Estimated by a model fitted to DFT

ML-estimated r²SCAN+rVV10 gives cubic InAs (110) on top of cubic CaSe (100) a separation work of 0.5 J m⁻².
ML-estimated r²SCAN+rVV10 gives Fm-3m Cu(110) on R-3m KLuS2(10-14) (remark: this method failed a lab check: work of separation) a separation work of 0.93 J m⁻².
ML-estimated r²SCAN+rVV10 predicts that trigonal Ti2O (0001) on top of hexagonal Tm (0001) has a separation work of 3.6 J m⁻².
ML-estimated r²SCAN+rVV10 predicts that orthorhombic KO (110) on top of orthorhombic LaInO3 (100) has a separation work of 0.88 J m⁻².
ML-estimated r²SCAN+rVV10 predicts that hexagonal Sc5Si3 (0001) on top of hexagonal Zn (0001) has a separation work of 2.34 J m⁻².
ML-estimated r²SCAN+rVV10 gives Fd-3m LaPt2(100) on Pnma ZrPtGe(100) a separation work of 3.4 J m⁻².
ML-estimated r²SCAN+rVV10 predicts that cubic LaH2 (110) on top of cubic TiNiSn (110) (remark: this method failed a lab check: work of separation) has a separation work of 2.43 J m⁻².
ML-estimated r²SCAN+rVV10 predicts that cubic ScSe (100) on top of body-centered cubic W (100) has a separation work of 2.55 J m⁻².
ML-estimated r²SCAN+rVV10 gives rutile-type IrO2 (100) on top of hexagonal AuSn (10-10) a separation work of 1.88 J m⁻².
ML-estimated r²SCAN+rVV10 predicts that cubic CuI (110) on top of tetragonal GeO2 (110) has a separation work of 0.57 J m⁻².
ML-estimated r²SCAN+rVV10 gives Rh (111) in contact with lithium metasilicate-structured Li2SiO3 (100) (remark: this method failed a lab check: a work of adhesion's change between two substrates) an ideal work of separation (W_sep) of 0.67 J m⁻².
ML-estimated r²SCAN+rVV10 predicts that hexagonal YB2 (10-10) on top of β-Co (111) has a separation work of 5.19 J m⁻².
ML-estimated r²SCAN+rVV10 predicts that tetragonal Zr5Te4 (100) on top of CuAu-I-type MnPt (110) has a separation work of 1.76 J m⁻².
ML-estimated r²SCAN+rVV10 predicts that Sn (100) in contact with X1 oxyorthosilicate-structured La2SiO5 (100) (remark: this method failed a lab check: a work of adhesion's change between two substrates) has an ideal work of separation (W_sep) of 0.67 J m⁻².
ML-estimated r²SCAN+rVV10 predicts that tetragonal TlSe (100) on top of rhombohedral InSe (0001) has a separation work of 0.25 J m⁻².
ML-estimated r²SCAN+rVV10 predicts that P-3m1 La2O2S(0001) on I4/mcm CsN3(110) has a separation work of 0.18 J m⁻².